Estimated by a model fitted to DFT

ML-predicted r2SCAN+rVV10 predicts that rhombohedral Sr3V2O8(01-12)/rhombohedral LaAlO3(11-20) has a work per unit area to separate the interface into two free surfaces of 1.19 J/m².

ML-predicted r2SCAN+rVV10 predicts that cubic Sc3InN(110)/rhombohedral BiAlO3(11-20) (remark: this method failed a lab check: work of separation) has a work per unit area to separate the interface into two free surfaces of 3.01 J/m².

ML-predicted r2SCAN+rVV10 predicts that InSe(0001) [P63/mmc]/cubic MgO(100) has a work per unit area to separate the interface into two free surfaces of 0.28 J/m².

ML-predicted r2SCAN+rVV10 predicts that rhombohedral Pd20Te7(11-20)/monoclinic PbTi3O7(001) (remark: this method failed a lab check: work of separation) has a work per unit area to separate the interface into two free surfaces of 0.8 J/m².

ML-predicted r2SCAN+rVV10 gives rhombohedral RbHoS2(0001)/orthorhombic Bi2O2S(021) a work per unit area to separate the interface into two free surfaces of 0.48 J/m².

ML-predicted r2SCAN+rVV10 gives P6/mmm TiB2(10-11) on Pbcm TlF(100) (remark: this method failed a lab check: work of separation) a work per unit area to separate the interface into two free surfaces of 0.59 J/m².

ML-predicted r2SCAN+rVV10 gives hexagonal CoSn(0001)/hexagonal GaS(0001) (remark: this method failed a lab check: work of separation) a work per unit area to separate the interface into two free surfaces of 0.97 J/m².

ML-predicted r2SCAN+rVV10 predicts that TiSi2(001) [Fddd]/rhombohedral RbLuO2(10-14) (remark: this method failed a lab check: work of separation) has a work per unit area to separate the interface into two free surfaces of 0.81 J/m².

ML-predicted r2SCAN+rVV10 predicts that tetragonal V3S(110)/tetragonal WSi2(001) has a work per unit area to separate the interface into two free surfaces of 3.68 J/m².

ML-predicted r2SCAN+rVV10 predicts that P63/mmc Ru2B3(10-12) on Fm-3m Co2FeSi(100) has a work per unit area to separate the interface into two free surfaces of 4.55 J/m².

ML-predicted r2SCAN+rVV10 gives orthorhombic Y3Ge4(001)/orthorhombic BiGaO3(100) (remark: this method failed a lab check: work of separation) a work per unit area to separate the interface into two free surfaces of 2.29 J/m².

ML-predicted r2SCAN+rVV10 predicts that Pd(001) on ZrO2(100) (polar orthorhombic hafnia structure) (remark: this method failed a lab check: a work of adhesion's change between two substrates) has a reversible work per unit area to separate the interface into two free surfaces of 1.35 J/m².